{"compound": "monoclinic LiBSi₂O₆", "space_group": "C2/c", "system": "(111̄) surface, from the bulk band edges", "method": "ML-HSE06", "ionization potential [eV]": 9.35}
{"compound": "cubic Re₂CuO₄", "space_group": "Fd3̄m", "system": "(100) surface, from the bulk band edges", "method": "ML-HSE06", "ionization potential [eV]": 5.07}
{"compound": "triclinic PdPO₄F", "space_group": "P1̄", "system": "(010) surface, from the bulk band edges", "method": "ML-r2SCAN+U", "ionization potential [eV]": 8.79}
{"compound": "Ba2ScNbO6", "space_group": "P21/c", "system": "(10-1) surface, from the bulk band edges", "method": "ML-HSE06", "ionization potential [eV]": 6.83}
{"compound": "monoclinic LaHfO₆As", "space_group": "P2/c", "system": "(111̄) surface, from the bulk band edges", "method": "ML-HSE06", "ionization potential [eV]": 8.15}
{"compound": "orthorhombic Ca₃BAsS₇", "space_group": "Pnma", "system": "(101) surface, from the bulk band edges", "method": "ML-r2SCAN+rVV10", "ionization potential [eV]": 5.92}
{"compound": "tetragonal ordered Cd₀.₅Zn₀.₅Te", "space_group": "I4̄2d", "system": "(102) surface, from the bulk band edges", "method": "ML-HSE06", "ionization potential [eV]": 5.71}
{"compound": "monoclinic CaCO₂N₆", "space_group": "P2₁/c", "system": "(010) surface, from the bulk band edges", "method": "ML-HSE06", "ionization potential [eV]": 7.56}
{"compound": "orthorhombic CaAs₂O₆", "space_group": "Pnma", "system": "(011) surface, from the bulk band edges", "method": "ML-HSE06", "ionization potential [eV]": 8.65}
{"compound": "Fe2SiO4", "space_group": "Pbam", "system": "(101) surface, from the bulk band edges", "method": "ML-r2SCAN+U", "ionization potential [eV]": 4.61}
{"compound": "orthorhombic Nd₂S₃", "system": "(210) surface, from the bulk band edges", "method": "ML-r2SCAN+rVV10", "remark": "4f levels left out", "ionization potential [eV]": 5.23}
{"compound": "triclinic As₂S₃", "space_group": "P1̄", "system": "(001) surface, from the bulk band edges", "method": "ML-HSE06", "ionization potential [eV]": 6.08}